Predictions of a model fitted to DFT for possibly hypothetical materials (not first-principles results):

ML-r2SCAN meta-GGA run on ZnZr2C in No. 194, (10-18) face finished: O adsorption energy (r2SCAN) = -3.08 eV
an ML model of the study of adsorption in HSE06+D4 (starting from r2SCAN's structures) run on MgCa2AsN in No. 123, (221) face finished: adsorption energy of nitrogen from HSE06 with the D4 dispersion correction = 0.39 eV
ML-r2SCAN meta-GGA run on HfCaO3 in No. 62, (010) face finished: CO adsorption energy (r2SCAN) = -0.77 eV
ML-RPBE run on CsCo2AsTe in I4mm, (110) surface finished: adsorption energy of atomic hydrogen at the GGA-RPBE level = 0.01 eV
ML-RPBE run on Tc2Tb2GeO9 in No. 2, (10-1) face finished: adsorption energy of atomic carbon at the GGA-RPBE level = 3.31 eV
an ML model of the study of adsorption in HSE06+D4 (starting from r2SCAN's structures) run on Al4HgGe2B2W2 in No. 63, (111) face finished: adsorption energy of hydrogen from HSE06 with the D4 dispersion correction = -0.79 eV
ML-RPBE run on PtPdFe in No. 107, (118) face finished: adsorption energy of atomic nitrogen at the GGA-RPBE level = 0.41 eV
ML-RPBE run on BaAgGa3 in I4mm, (213) surface finished: adsorption energy of atomic hydrogen at the GGA-RPBE level = -0.10 eV
ML-r2SCAN meta-GGA run on Rh8PtGa3InBa in No. 107, (110) face finished: O adsorption energy (r2SCAN) = -0.18 eV
ML-RPBE run on Zn2NiIn in No. 216, (331) face finished: adsorption energy of atomic nitrogen at the GGA-RPBE level = 0.89 eV
ML-r2SCAN meta-GGA run on Bi30NaIn32Te in No. 8, (010) face finished: Cl adsorption energy (r2SCAN) = -0.96 eV
ML-RPBE run on CdS in No. 216, (100) face finished: RPBE adsorption energy of CH3 = 1.63 eV